# Estimates from a network trained on simulations for known or invented materials (not calculations)

compound; space group; system; functional; remark; result
Na₂Mg(ZnO₃)₂·2H₂O; P-1; -; ML-HSE06 hybrid DFT; -; high-frequency dielectric constant 2.47
Co₂TiHfSb₂; Pm; Sb and Co on each other's sites, charge: 0; ML-r2SCAN+rVV10; -; energy cost of swapping two nearby atoms 4.40 eV
(110)-oriented IrLaGe₃ surface; I4mm; -; ML-r2SCAN meta-GGA; -; workfunction 4.01 eV
crystalline Ta3Ti on amorphous HfO2; -; -; ML-r2SCAN meta-GGA; a learned potential made the glass; unrelaxed interfacial separation energy per unit area 3.57 J/m²
La2Zn2BN3; Cmcm; -; ML-r2SCAN meta-GGA; -; Drude plasma frequency 2.84 eV
AlGaAs₂(001)–Ti₂Cu₃ interface; -; -; ML-r2SCAN with HSE06 band edges; this method failed a lab check; n-type barrier height 0.78 eV
(22-1)-oriented V₂AlO₄ surface; Cm; -; ML-r2SCAN meta-GGA; -; ionisation energy 3.83 eV
NH₄Cd(HCO₂)Cl₂; C2/c; -; ML-r2SCAN+U+rVV10; -; modulus of elasticity in shear 10.3 GPa
TiAl(101) bonded to scheelite-type LiYF₄(101); -; -; ML-r2SCAN+rVV10 with HSE06 band edges; -; n-type barrier height 3.34 eV
Ca₁₁As₄Se₅; P-1; -; ML-r2SCAN meta-GGA; -; static dielectric constant ε_0 14.3
InAs₁₋ₓPₓ (x = 0.8125)/InₓAl₁₋ₓAs (x = 0.6875) grown on GaSb(110); -; -; ML-HSE06+SOC; this method failed a lab check; conduction band offset E_c(In₀.₆₈₇₅Al₀.₃₁₂₅As) − E_c(InAs₀.₁₈₇₅P₀.₈₁₂₅) 0.07 eV
Sc3Y on amorphous HfO2; -; -; ML-r2SCAN meta-GGA; "a learned potential made the glass; this method failed a lab check"; effective workfunction Φ_eff 3.34 eV